# Neural-network predictions for materials that may not exist

| Formula | Space group | System | Theory | Remark | Result |
|---|---|---|---|---|---|
| rhombohedral Ca3In(BO3)3 | R-3, no. 148 | V_{In} migration, ion charge: 1, path: the easiest | ML-r²SCAN on a learned potential's paths | - | migration barrier 2.00 eV |
| cubic FrK2Sb(111) slab | Fm-3m, no. 225 | - | ML-r2SCAN | - | ionization energy 1.83 eV |
| monoclinic ScSmV2O8 | P2_1, no. 4 | - | ML-r2SCAN | - | formation energy -3.18 eV/atom |
| Ni(111) on Mo-ended Mo3Si(110) (A15 structure) | - | - | ML-r²SCAN+rVV10 | this method failed a lab check | work of separation 4.60 J/m² |